# Values estimated by a neural network

formula  symmetry  case  theory  remark  result
PtNi₂Al₂  I4/mmm  -  ML-PBEsol  -  resistivity at 300 K 7.2 μΩ cm
amorphous hafnium boron oxynitride (B/(Hf+B) = 0.19, N/(N+O) = 0.24)  -  -  ML-r2SCAN  a learned potential made the glass  static dielectric constant 19.0
AlZn₉Ga₅Ni  Cmcm  -  ML-r2SCAN  -  resistivity at 300 K 18.0 μΩ cm
BeS(110)/AlGa₃N₄(010) [wurtzite (11-20)] stack  -  -  ML-r2SCAN+rVV10 with HSE06 band edges  -  valence offset (film less substrate) 0.21 eV
InPO₄(010)/Sb₂Te₃(0001) stack  -  -  ML-r2SCAN+rVV10 with HSE06 band edges  -  valence offset (film less substrate) -4.05 eV
(121)-oriented BeB₄C₂N₂ surface  Pnma  -  ML-r2SCAN  -  surface energy 1.97 J/m²
TiPtGe(100)/MgAl₂O₄(110) stack  -  -  ML-r2SCAN+rVV10 with HSE06 band edges  -  valence offset (film less substrate) 3.76 eV
Cr(110)/HfS₂(0001) interface  -  -  ML-r2SCAN+rVV10 with HSE06 band edges  this method failed a lab check  electron barrier 0.26 eV
PtO2  Fm-3m  O vacancy, in the growth that favours it most  ML-r2SCAN with HSE06 band edges  further charges may be stable  formation energy with Fermi level in mid gap 1.47 eV
La-terminated La₂SiO₅(010) (X1 oxyorthosilicate type) with a Cu(111) overlayer  -  -  ML-r2SCAN+rVV10 with HSE06 band edges  -  electron barrier 2.51 eV
Ag3Ge2  C2/m  (11-3) surface  ML-r2SCAN  -  work function 4.48 eV
Cs₂Rb₂HgP₂S₈  P1̄  -  ML-r2SCAN+rVV10  -  estimated band gap 2.47 eV
Sr₄PbTi₂O₁₀  Cmce  Li_Sr  ML-r2SCAN with HSE06 band edges  further charges may be stable  transition level above valence band (0/-1) 0.86 eV
Pr₃Zr₂O₇Cl₃  P2₁  -  ML-r2SCAN  -  static permittivity 18.6
Yb₃Ge₅/AlN(101̄0)  -  -  ML-r2SCAN with HSE06 band edges  this method failed a lab check  electron barrier 2.52 eV
zinc metaarsenite  P2₁/c  F_O  ML-r2SCAN+rVV10 with HSE06 band edges  further charges may be stable  transition level above valence band (0/-1) 3.53 eV
NdNaN2  P21/c  N vacancy  ML-DD-RSH-CAM  further charges may be stable; 4f levels left out  transition level above valence band (0/-1) 1.70 eV
YTi₃O₆  I4₁/a  -  ML-r2SCAN+U  -  bulk modulus 165 GPa
(100)-oriented strontium dihydroxide surface  Pnma  from the bulk band edges  ML-HSE06  -  ionization potential 6.02 eV
SnO₂(110)/InGaN₂(100) [wurtzite (11-20)] stack  -  -  ML-r2SCAN+rVV10 with HSE06 band edges  -  valence offset (film less substrate) -1.91 eV
Ni₂Ga₃/AlGaSb₂(110)  -  -  ML-r2SCAN  -  interface energy 0.92 J/m²
Y2BeC2  I4/mmm  -  ML-r2SCAN+rVV10  -  bulk modulus 113 GPa
K0.5Ag0.5TaO3/NaTaO3 on K0.5Ag0.5NbO3(001)  -  -  an ML model of a dielectric-dependent hybrid with spin–orbit coupling  this method failed a lab check  hole barrier from the first layer into the second 0.31 eV
elemental rhodium  -  dilute limit of Se doping  ML-r2SCAN  -  heat of solution from its element 1.02 eV
Mg7TaInSn7Sb16  P1  -  ML-r2SCAN+rVV10  -  energy of formation -0.11 eV per atom
TaMoS₄ bilayer  -  -  ML-r2SCAN+rVV10  this method failed a lab check  work of separation 0.376 J/m²
Ca₇TiSb₆  Ibam  neutral V_Sb, Sb-rich regime  ML-r2SCAN  -  defect formation energy 2.99 eV
C₈H₂₁O₄PS  P1̄  -  ML-r2SCAN+rVV10  -  estimated band gap 5.77 eV
Zr₆Sc₃Nb₄Si₂C₁₂  P2/m  -  ML-r2SCAN  -  estimated band gap 0.00 eV
CaB₂TeO₆  P3̄1c  -  ML-r2SCAN  -  electronic permittivity 3.79
LiCaFeN2  C2/m  -  ML-r2SCAN  -  estimated band gap 0.92 eV
GaP₀.₈₇₅As₀.₁₂₅/GaP₀.₄₃₇₅As₀.₅₆₂₅ heterojunction on AlP(001)  -  -  ML-HSE06 with spin–orbit coupling  this method failed a lab check  hole barrier from the first layer into the second -0.33 eV